Calculated results with some random noise added

Calculations on the Hf_La–O_i pair in hexagonal lanthana [P-3m1] with approximate DFT-HSE06 yield a trap level E_t − E_v (+2/+1) of 0.84 eV.

With approximate DFT-HSE06, we obtain for the V_W–H_i pair in 2H-tungsten diselenide an E_b (> 0 is attractive) for V_W^-2 + H_i^0 → (V_W-H_i)^-2 of 1.91 eV.

Calculations on interstitial manganese diffusion in θ-aluminum oxide (doubly positive, unpaired electrons: 5) with approximate DFT-HSE06 yield a migration barrier E_m in the [0 1 0] direction of 0.94 eV.

Calculations on the Mg_C–V_C pair in cubic carbon [Fd-3m] with approximate DFT-HSE06 yield an E_b (> 0 is attractive) for Mg_C^-1 + V_C^-1 → (Mg_C-V_C)^-2 of 7.35 eV.